A fitted model's guesses for known or invented materials.

1. P4/mmm MnIr(101) on P4/nmm TmOI(001): ML-r²SCAN+rVV10 with HSE06 band edges (remark: this method failed a lab check; 4f levels left out) electron barrier 1.17 eV
2. zinc (0001) deposited on scandium fluoride (100): ML-r²SCAN+rVV10 with HSE06 band edges (remark: this method failed a lab check) electron barrier 1.05 eV
3. gold (111) deposited on magnesium aluminate (110), fit 2: ML-r²SCAN+rVV10 with HSE06 band edges (remark: this method failed a lab check) electron barrier 3.92 eV
4. calcium (100) deposited on KNdS2 (10-14): ML-r²SCAN+rVV10 with HSE06 band edges (remark: this method failed a lab check; 4f levels left out) electron barrier 0.14 eV
5. Fm-3m TaC(100) on P-3m1 Ba5Ta4O15(0001): ML-r²SCAN+rVV10 with HSE06 band edges (remark: this method failed a lab check) electron barrier 0.38 eV
6. zirconium ditelluride (0001) deposited on Ba2ZnN2 (001): ML-r²SCAN+rVV10 with HSE06 band edges (remark: this method failed a lab check) electron barrier 0.95 eV
7. silver (111) deposited on SrZn2As2 (0001): ML-r²SCAN+rVV10 with HSE06 band edges (remark: this method failed a lab check) electron barrier 0.64 eV
8. LiGa (111) deposited on zinc telluride (110): ML-r²SCAN+rVV10 with HSE06 band edges (remark: this method failed a lab check) electron barrier 1.05 eV
9. CaTi2O4 (001) deposited on Te4O9 (0001): ML-r²SCAN+rVV10 with HSE06 band edges (remark: this method failed a lab check) electron barrier 0.39 eV
10. Fd-3m LaRh2(110) on Fm-3m SrTe(100): ML-r²SCAN+rVV10 with HSE06 band edges (remark: this method failed a lab check) electron barrier 0.63 eV
11. Cmcm LaRh(001) on Cm InGa3N4(010) [wurtzite (11-20)]: ML-r²SCAN+rVV10 with HSE06 band edges (remark: this method failed a lab check) electron barrier 0.41 eV
12. Cu3Au (111) deposited on CaZnF4 (112): ML-r²SCAN+rVV10 with HSE06 band edges (remark: this method failed a lab check) electron barrier 2.70 eV
13. terbium arsenide (100) deposited on calcium sulfide (100), fit 2: ML-r²SCAN+rVV10 with HSE06 band edges (remark: this method failed a lab check; 4f levels left out) electron barrier 1.37 eV
14. P6/mmm YB2(10-11) on C2/c YNbO4(010): ML-r²SCAN+rVV10 with HSE06 band edges (remark: this method failed a lab check) electron barrier 0.53 eV
15. P63/mmc Tl(0001) on P-4m2 Ga2AsP(100) [zincblende (110)]: ML-r²SCAN+rVV10 with HSE06 band edges (remark: this method failed a lab check) electron barrier 1.23 eV
16. hafnium diboride (0001) deposited on tin selenide (010) (Cmcm): ML-r²SCAN+rVV10 with HSE06 band edges (remark: this method failed a lab check) electron barrier -0.06 eV
17. zirconium tritelluride (001) deposited on zinc orthostannate (010) [spinel (110)]: ML-r²SCAN+rVV10 with HSE06 band edges (remark: this method failed a lab check) electron barrier 1.38 eV
18. PtSb (10-10) deposited on tetragonal lead titanate (210): ML-r²SCAN+rVV10 with HSE06 band edges (remark: this method failed a lab check) electron barrier 1.23 eV
19. CuAl (001) deposited on NaMgAs (001), fit 2: ML-r²SCAN+rVV10 with HSE06 band edges (remark: this method failed a lab check) electron barrier 0.57 eV
20. SrTl (110) deposited on rubidium calcium fluoride (110): ML-r²SCAN+rVV10 with HSE06 band edges (remark: this method failed a lab check) electron barrier 1.46 eV
21. Fm-3m Ag(110) on P4/nmm LiOH(001): ML-r²SCAN+rVV10 with HSE06 band edges (remark: this method failed a lab check) electron barrier 2.61 eV
22. PtTe (0001) deposited on monoclinic alumina (100): ML-r²SCAN+rVV10 with HSE06 band edges (remark: this method failed a lab check) electron barrier 3.43 eV
23. gold (111) deposited on sodium bromide (100): ML-r²SCAN+rVV10 with HSE06 band edges (remark: this method failed a lab check) electron barrier 2.87 eV
24. nickel disilicide (110) deposited on NaInS2 (10-14): ML-r²SCAN+rVV10 with HSE06 band edges (remark: this method failed a lab check) electron barrier 0.65 eV
25. tantalum carbide (100) deposited on Bi2TeO6 (010): ML-r²SCAN+rVV10 with HSE06 band edges (remark: this method failed a lab check) electron barrier 0.32 eV
26. ruthenium diboride (100) deposited on aluminum carbide (0001): ML-r²SCAN+rVV10 with HSE06 band edges (remark: this method failed a lab check) electron barrier 0.85 eV
27. titanium ditelluride (0001) deposited on gadolinium niobate (010): ML-r²SCAN+rVV10 with HSE06 band edges (remark: this method failed a lab check; 4f levels left out) electron barrier 1.98 eV
28. iridium oxide (110) deposited on cobalt chromite (110): ML-r²SCAN+rVV10 with HSE06 band edges (remark: this method failed a lab check) electron barrier 2.47 eV
29. Ru2Si (001) deposited on lithium cyanamide (101): ML-r²SCAN+rVV10 with HSE06 band edges (remark: this method failed a lab check) electron barrier 2.49 eV
30. terbium arsenide (100) deposited on barium stannate (100), fit 3: ML-r²SCAN+rVV10 with HSE06 band edges (remark: this method failed a lab check; 4f levels left out) electron barrier -0.48 eV
31. ZrRh3 (100) deposited on indium nitride (10-10): ML-r²SCAN+rVV10 with HSE06 band edges (remark: this method failed a lab check) electron barrier -0.65 eV
32. copper(II) sulfide (0001) deposited on thulium oxyiodide (001): ML-r²SCAN+rVV10 with HSE06 band edges (remark: this method failed a lab check; 4f levels left out) electron barrier 0.86 eV